Calculated results with some random noise added

| Formula | Symmetry | System | Theory | Remark | Result |
|---|---|---|---|---|---|
| sinoite (disilicon dinitride oxide) | - | Al–B defect pair (Al_Si–B_Si) | approximate HSE06 hybrid DFT | - | acceptor ionization energy (0/−1) 1.08 eV |
| silicon carbide | #186 | Ge–vacancy pair moving on the Si sublattice, 4H, q=-2, unpaired electrons: 2 | approximate r2SCAN meta-GGA | - | migration barrier within the (0 0 1) plane 2.58 eV |
| monoclinic hafnium dioxide | #14 | Al–S defect pair (Al_Hf–S_O) | approximate HSE06 hybrid DFT | a level of Al_Hf–S_O may be missing | E_bind (positive if bound) for Fermi energy at the conduction band edge 1.07 eV |
| InGaAs2 | #115 | interstitial Ca (Ca_i) diffusion, ordered zinc-blende, q=+2 | approximate HSE06 hybrid DFT | - | migration barrier within the (0 0 1) plane 1.59 eV |